barium bismuthate (space group R3) by ML-DFT (r2SCAN) → mean lattice thermal conductivity with one isotope of each element at 300 K by the Boltzmann equation in r2SCAN 1.4 W/(m K)
intermetallic Fr₂NaInBi₂ (space group Ibam), T = 300 K by ML-DFT (r2SCAN) → isotopically pure lattice thermal conductivity 0.7 W/(m K)
C₈H₁₂Br₂O (space group P-1), temperature: 300 by ML-DFT (r2SCAN) → mean lattice thermal conductivity with one isotope of each element at 300 K by the Boltzmann equation in r2SCAN 1.2 W/(m K)
Fr₂P₂S₆ (space group Immm), T = 300 K by ML-r2SCAN+rVV10 → isotopically pure lattice thermal conductivity 0.8 W/(m K)
HfGeO4 (space group Cmmm), at 300 K by ML-r2SCAN+U → isotopically pure lattice thermal conductivity 19 W/(m K)
As₂InRbSb₂ (space group C222₁), temperature: 300 by ML-r2SCAN+rVV10 → mean lattice thermal conductivity with one isotope of each element at 300 K by the Boltzmann equation in r2SCAN 1.2 W/(m K)
Cs₂S₄Te (space group C2/m), T = 300 K by ML-DFT (r2SCAN) → isotopically pure lattice thermal conductivity 0.9 W/(m K)
lead zirconium oxide PbZrO₄ (space group Fm-3m), temperature: 300 by ML-DFT (r2SCAN) → mean lattice thermal conductivity with one isotope of each element at 300 K by the Boltzmann equation in r2SCAN 8 W/(m K)
potassium barium gallium antimonide KBa₇Ga₂Sb₇ (space group P-42₁m), T = 300 K by ML-r2SCAN+rVV10 → isotopically pure lattice thermal conductivity 0.9 W/(m K)
SrThP2Se8 (space group P42/mbc), at 300 K by ML-r2SCAN+rVV10 → isotopically pure lattice thermal conductivity 0.9 W/(m K)
platinum tin oxide Pt₂SnO₆ (space group C2/m), T = 300 K by ML-r2SCAN+rVV10 → isotopically pure lattice thermal conductivity 64 W/(m K)
thallium titanium niobium oxide Tl₂TiNb₁₂O₃₃ (space group Cmmm) by ML-DFT (r2SCAN) → mean lattice thermal conductivity with one isotope of each element at 300 K by the Boltzmann equation in r2SCAN 2.1 W/(m K)
AgCsLu₂Mg₈S₁₂ (space group P1) by ML-DFT (r2SCAN) → mean lattice thermal conductivity with one isotope of each element at 300 K by the Boltzmann equation in r2SCAN 1.2 W/(m K)
Zn3Al2Se6 (space group Pm), temperature: 300 by ML-DFT (r2SCAN) → mean lattice thermal conductivity with one isotope of each element at 300 K by the Boltzmann equation in r2SCAN 7 W/(m K)
In₂S₃Se₃Sn₂ (space group P3), T = 300 K by ML-r2SCAN+rVV10 → isotopically pure lattice thermal conductivity 2.0 W/(m K)
calcium yttrium hafnium selenide CaY₂HfSe₆ (space group R3), T = 300 K by ML-DFT (r2SCAN) → isotopically pure lattice thermal conductivity 2.5 W/(m K)
calcium yttrium ruthenium oxide Ca₂YRuO₆ (space group Pc), T = 300 K by ML-DFT (r2SCAN) → isotopically pure lattice thermal conductivity 2.4 W/(m K)
cadmium gallium tin arsenide CdGa₂SnAs₄ (space group I-4), temperature: 300 by ML-r2SCAN+rVV10 → mean lattice thermal conductivity with one isotope of each element at 300 K by the Boltzmann equation in r2SCAN 12 W/(m K)
Ga8SbP7 (space group F-43m) by ML-DFT (r2SCAN) → mean lattice thermal conductivity with one isotope of each element at 300 K by the Boltzmann equation in r2SCAN 44 W/(m K)
B₂FNaSb₈ (space group Pc), temperature: 300 by ML-r2SCAN+rVV10 → mean lattice thermal conductivity with one isotope of each element at 300 K by the Boltzmann equation in r2SCAN 1.2 W/(m K)
Li2CdSnS4 (space group C2/m), at 300 K by ML-r2SCAN+rVV10 → isotopically pure lattice thermal conductivity 3 W/(m K)
sodium terbium selenide NaTbSe₂ (space group R-3m), T = 300 K by ML-r2SCAN+rVV10 → isotopically pure lattice thermal conductivity 4 W/(m K)
Ni₄O₁₆Te₃W (space group P-1), T = 300 K by ML-DFT (r2SCAN) → isotopically pure lattice thermal conductivity 9 W/(m K)
Li5AlTe4 (space group P21/m), at 300 K by ML-r2SCAN+rVV10 → isotopically pure lattice thermal conductivity 0.9 W/(m K)